Estimates, from a fitted model

compound | ML-estimated thermal conductivity κ [W/(cm K)]
Ba3Na3Cd3InAs6 0.0105
NaI3O8 0.0119
GdTaH8 0.058
MgY2Te4 0.0177
CsCr7S11 0.0214
Cs2TiAs2 0.0109
PbTe0.06Se0.94 0.0140
TiB1.576Te0.394 0.353
TiRhBi 0.089
InSiS3 0.0161
Si2AgBiSO5 0.0118
Sb1.3As0.7Te3 0.0092
Eu3GaBi5 0.052
Ba2Mn3Ge3 0.0262
Ca3GaSb3 0.0148
YZn2Bi2 0.0230